# Approximate values from a learned model for known or invented materials (not simulated directly)

Calculations on SnZn2CsP3 (space group Ama2) (300 K) with ML-r2SCAN yield an isotopically pure lattice thermal conductivity of 3.7 W/(m K). With ML-r2SCAN, we obtain for SrGeTe3O9 (space group P-6c2) a mean lattice thermal conductivity with one isotope of each element at 300 K by the Boltzmann equation in r2SCAN of 2.43 W/(m K). Calculations on RhScSr3O6 (space group R-3c) (300 K) with ML-r2SCAN yield an isotopically pure lattice thermal conductivity of 6.8 W/(m K). Calculations on Sr16Ge3As2Te7 (space group P1) with ML-r2SCAN+rVV10 yield a mean lattice thermal conductivity with one isotope of each element at 300 K by the Boltzmann equation in r2SCAN of 0.91 W/(m K). With ML-r2SCAN+rVV10, we obtain for InSbSe (space group Pbam) (temperature: 300) a mean lattice thermal conductivity with one isotope of each element at 300 K by the Boltzmann equation in r2SCAN of 3.7 W/(m K). With ML-r2SCAN, we obtain for Mn2SrAs2 (space group I4/mmm) (300 K) an isotopically pure lattice thermal conductivity of 3.05 W/(m K). With ML-r2SCAN+U, we obtain for Cd2Al2S7 (space group Imma) (at 300 K) an isotopically pure lattice thermal conductivity of 1.96 W/(m K). Calculations on SnSeS (space group P3m1) with ML-r2SCAN+rVV10 yield a mean lattice thermal conductivity with one isotope of each element at 300 K by the Boltzmann equation in r2SCAN of 8.6 W/(m K). With ML-r2SCAN, we obtain for Ho3O7Sb (space group C2/m) (temperature: 300) a mean lattice thermal conductivity with one isotope of each element at 300 K by the Boltzmann equation in r2SCAN of 2.49 W/(m K). With ML-r2SCAN, we obtain for CoBa2KO5 (space group Immm) (300 K) an isotopically pure lattice thermal conductivity of 1.85 W/(m K). With ML-r2SCAN+rVV10, we obtain for Ga8Cd2GeP8Se5S (space group P-1) (temperature: 300) a mean lattice thermal conductivity with one isotope of each element at 300 K by the Boltzmann equation in r2SCAN of 6.3 W/(m K). With ML-r2SCAN, we obtain for Ga2Ni2O5 (space group R3m) a mean lattice thermal conductivity with one isotope of each element at 300 K by the Boltzmann equation in r2SCAN of 21.3 W/(m K). Calculations on aluminum antimonate (space group Pbcn) with ML-r2SCAN yield a mean lattice thermal conductivity with one isotope of each element at 300 K by the Boltzmann equation in r2SCAN of 23.9 W/(m K). With ML-r2SCAN, we obtain for BaVTeO6 (space group P-31c) (at 300 K) an isotopically pure lattice thermal conductivity of 3.5 W/(m K). Calculations on In2CdSiN4 (space group I-42m) with ML-r2SCAN+rVV10 yield a mean lattice thermal conductivity with one isotope of each element at 300 K by the Boltzmann equation in r2SCAN of 33 W/(m K). Calculations on Ni6Cu4Hf2Ca2O15 (space group Pnnm) (temperature: 300) with ML-r2SCAN yield a mean lattice thermal conductivity with one isotope of each element at 300 K by the Boltzmann equation in r2SCAN of 4.1 W/(m K).